Estimates for ideal, clean interfaces

Au (111) on top of NbRuSb (110)
functional: estimated r2SCAN+rVV10
remark: this method failed a lab check: work of separation
work of separation per unit area: 2.45 J/m^2

Im-3m Na(100) on P4/mmm CuAu(110)
functional: estimated r2SCAN+rVV10
work of separation per unit area: 1.43 J/m^2

VRh₃ (110) on top of Y₂BiO₂ (001)
functional: estimated r2SCAN+rVV10
work of separation per unit area: 3.04 J/m^2

SnF₃ (110) on top of Mg₂Sn (110)
functional: estimated r2SCAN+rVV10
work of separation per unit area: 1.84 J/m^2